Values estimated by a neural network for real and hypothetical materials:

crystal, symmetry, case, method, ionization potential [eV]
BeCd3Te4, P-43m, "(100) surface, from the bulk band edges", ML-r2SCAN+rVV10, 5.22
HgCeRbO3, "Cmmm, #65", "(010) surface plane, from the bulk band edges", ML-r2SCAN, 2.54
K2Ag(TeCN)3, P21/c, "(001) surface, from the bulk band edges", ML-r2SCAN, 5.07
Rb3GePSe7, P-1, "(12-2) surface, from the bulk band edges", ML-HSE06, 5.15
Sr2Mn3H2P4S16, "P21/c, #14", "(10-1) surface plane, from the bulk band edges", ML-r2SCAN+U, 5.79
MnAg2GeS4, "Pna21, #33", "(100) surface plane, from the bulk band edges", ML-r2SCAN, 6.20
SiN3, Imma, "(110) surface, from the bulk band edges", ML-r2SCAN, 6.14
CrWH6, R-3, "(11-20) surface, from the bulk band edges", ML-r2SCAN+U, 5.39
SnZr3Te4O16, "P21/c, #14", "(011) surface plane, from the bulk band edges", ML-HSE06, 7.24
RhAs2, "P21/c, #14", "(010) surface plane, from the bulk band edges", ML-r2SCAN, 5.41
monazite-type CrLaO4, -, "(011) surface plane, from the bulk band edges", ML-r2SCAN+U, 5.47
ScPO4, "P2/c, #13", "(111) surface plane, from the bulk band edges", ML-HSE06, 8.95
CaHf2O5, P-1, "(110) surface, from the bulk band edges", ML-HSE06, 6.95
BaRb2GeTe4, "P212121, #19", "(011) surface plane, from the bulk band edges", ML-r2SCAN+rVV10, 4.16
HgCuLaS3, "P21/m, #11", "(10-1) surface plane, from the bulk band edges", ML-HSE06, 5.30
CdZnSiO4, "P312, #149", "(11-22) surface plane, from the bulk band edges", ML-HSE06, 8.05